{"compound": "orthorhombic YPdAg", "space_group": "Pnma", "system": "paired Pd-on-Ag and Ag-on-Pd antisites, charge: 0", "method": "ML-DFT-r2SCAN", "energy to exchange two nearby atoms [eV]": 0.40}